Estimated by a model fitted to DFT

* tetragonal Ba2OTe(001) with a cubic SrMg(111) overlayer: ML-predicted r2SCAN+rVV10 (remark: this method failed a lab check: work of separation) work of separation (WoS) 0.53 J/m^2